Predictions of a model fitted to DFT for materials that may not exist.

ML-r2SCAN with HSE06's shift run on melt-quenched amorphous Ta0.45Zr0.43Al0.12O2.17 (remark: a learned potential made the glass; this method failed a lab check) finished: predicted Tauc gap = 4.85 eV
ML-r2SCAN with HSE06's shift run on amorphous Nb44Ti33Ta16Zr7 oxide (remark: a learned potential made the glass; this method failed a lab check) finished: predicted Tauc gap = 4.15 eV
ML-r2SCAN with HSE06's shift run on melt-quenched amorphous Al0.63Lu0.22Hf0.15O1.58 (remark: a learned potential made the glass; this method failed a lab check) finished: predicted Tauc gap = 5.78 eV
ML-r2SCAN with HSE06's shift run on amorphous Sc64Y31Co5 oxide (remark: a learned potential made the glass; this method failed a lab check) finished: predicted Tauc gap = 4.73 eV
ML-r2SCAN with HSE06's shift run on melt-quenched amorphous S0.37Sb0.32Te0.24Sc0.07 (remark: a learned potential made the glass; this method failed a lab check) finished: predicted Tauc gap = 1.15 eV
ML-r2SCAN with HSE06's shift run on amorphous Sb21Ge9Se23Te47 (remark: a learned potential made the glass; this method failed a lab check) finished: predicted Tauc gap = 0.84 eV
ML-r2SCAN with HSE06's shift run on amorphous Zr51Si43Ca6 oxynitride with 49% N (remark: a learned potential made the glass; this method failed a lab check) finished: predicted Tauc gap = 3.49 eV
ML-r2SCAN with HSE06's shift run on amorphous Sb36Ge13Se51 (remark: a learned potential made the glass; this method failed a lab check) finished: predicted Tauc gap = 0.95 eV
ML-r2SCAN with HSE06's shift run on melt-quenched amorphous Si0.8Sr0.13Al0.07Ox (remark: a learned potential made the glass; this method failed a lab check) finished: predicted Tauc gap = 6.84 eV
ML-r2SCAN with HSE06's shift run on melt-quenched amorphous LaScOx (La:Sc = 88:12) (remark: a learned potential made the glass; this method failed a lab check) finished: predicted Tauc gap = 4.93 eV
ML-r2SCAN with HSE06's shift run on melt-quenched amorphous Si0.49Ge0.26B0.17La0.08O1.88 (remark: a learned potential made the glass; this method failed a lab check) finished: predicted Tauc gap = 6.02 eV
ML-r2SCAN with HSE06's shift run on amorphous Sn8Te74Se18 (remark: a learned potential made the glass; this method failed a lab check) finished: predicted Tauc gap = 0.45 eV